Estimates for ideal, clean interfaces

- BaI2 (001) covered by CaCN2 (01-12): estimated r2SCAN+rVV10 work of separation 0.45 J/m²
- LiC (101) covered by NiB (010): estimated r2SCAN+rVV10 (remark: this method failed a lab check: work of separation) work of separation 0.66 J/m²
- PtSn2 (111) covered by Al (110): estimated r2SCAN+rVV10 work of separation 1.5 J/m²
- MnSb (10-10) covered by Ta3B2 (111): estimated r2SCAN+rVV10 work of separation 2.87 J/m²
- Nb3B2 (100) covered by Cu (110): estimated r2SCAN+rVV10 work of separation 3.75 J/m²
- Fe3Al (100) covered by TiGe2 (111): estimated r2SCAN+rVV10 work of separation 3.39 J/m²
- LaGaO3 (110) covered by LaRh (001): estimated r2SCAN+rVV10 (remark: this method failed a lab check: work of separation) work of separation 2.03 J/m²
- Sb (0001) deposited on Li3PO4 (010) (lithiophosphate structure): estimated r2SCAN+rVV10 (remark: this method failed a lab check: a work of adhesion's change between two substrates) work of separation 0.26 J/m²